Surrogate-model predictions for possibly hypothetical materials (not calculations):

crystal  theory  remark  n-type Schottky barrier height [eV]
Ti(0001) (P63/mmc)/ZrO2(001) (P42/nmc) interface, fit 2  ML-r2SCAN+rVV10 with HSE06 band edges  this method failed a lab check  0.74